Rough figures, taken from calculations and perturbed at random.

Within the approximate HSE approximation, the transition level above valence band (+1/-2) for a pair made of a vacancy on the Hf sublattice and W on the Hf site in monoclinic hafnium oxide (remark: the host may rearrange around W_Hf–v_Hf(+1); W_Hf–v_Hf can rearrange into a lower defect) takes the value about 1.80 eV.
Approximate HSE | a pair made of Ge on the Si site and B on the Si site in 4H-silicon carbide | binding energy (positive if they attract) (B_Si(0) + Ge_Si(0) → B_Si–Ge_Si(0)) | about -0.17 eV
For the valence offset (film less substrate) for a monoclinic Nb₂O₅(100)/cubic SrCl₂(111) heterostructure, the approximate r²SCAN+rVV10 with HSE06 band edges value is -0.5 eV.
If you need the binding energy (positive if they attract) (between neutral defects) for a pair made of Mg on the Al site and Mg on the Al site in rhombohedral perovskite lanthanum aluminate (remark: the host may rearrange around Mg_Al–Mg_Al(0)), approximate HSE gives about 0.73 eV.
The entry for HfGa₃/Si(111) (remark: this method failed its lab check) records the approximate r²SCAN with HSE06 band edges hole barrier as about 0.43 eV.
The table lists the approximate r²SCAN segregation energy (from the interior of Si) for Sn in place of Ge or Si at the interface of Si0.5Ge0.5 on Si(111) (0.65×10¹⁴ per cm²) (remark: the alloy is an ordered stand-in) as -0.04 eV.
The value we adopt for the approximate HSE migration barrier (in all three dimensions) of H migration by the interstitial mechanism in GaSb (F-43m, zinc-blende, charge -1) is about 0.80 eV.
Using approximate r²SCAN+rVV10, we find that the work of separation for Ni(001)/LiF(001) (remark: this method failed a lab check: a work of adhesion's change between two substrates) is about 0.4 J/m².
In the approximate r²SCAN description of Sn replacing Al, Ga or In at the interface of In₀.₅Al₀.₅P grown on (001) In₀.₅Ga₀.₅P (2D concentration of 1.55×10¹⁴ atoms per cm²), the segregation energy (from the interior of In0.5Ga0.5P) is 0.1 eV.
Note on a pair made of a N self-interstitial and As on the N site in alpha-gallium nitride: binding energy (positive if they attract) (As_N(0) + N_i(+1) → As_N–N_i(+1)) with approximate HSE is about -0.41 eV.
For reference, the approximate HSE shift of the band offsets (In0.5Al0.5As less InP) for iron substituted for aluminum or indium at the interface between In₀.₅Al₀.₅As and the InP(001) substrate (2D concentration of 1.43×10¹⁴ atoms per cm²) is -0.02 eV.
The approximate r²SCAN with HSE06 band edges prediction for the electron barrier of NbZn₃/SiGe(110) (remark: this method failed its lab check) is 0.35 eV.
For a pair made of an O self-interstitial and Al on the Zn site in IGZO (No. 10, long-range-ordered alloy), the approximate HSE binding energy (positive if they attract) (Al_Zn(+1) + O_i(-2) → Al_Zn–O_i(-1)) is about 1.28 eV.
The predicted hole barrier from the first layer into the second for the junction between GaPSb (18.75% Sb) and InGaAs (6.25% In), (001) orientation, at the in-plane lattice constant of GaAs, using approximate HSE06 + SOC, is about -0.1 eV.
If approximate r²SCAN is used for S on C's site in 4H-SiC (P63mc), the resulting transition level above valence band (+2/+1) is 2.1 eV.
